# Surrogate-model predictions for possibly hypothetical materials

Within ML-r2SCAN, LaNdZn2Sb2O2 [P21/c] is found to have a shear modulus of 30.2 GPa.
Within ML-r2SCAN+U+rVV10, CoBaO3F·3H2O [P-1] is found to have a hole mass of 12.8 m_e.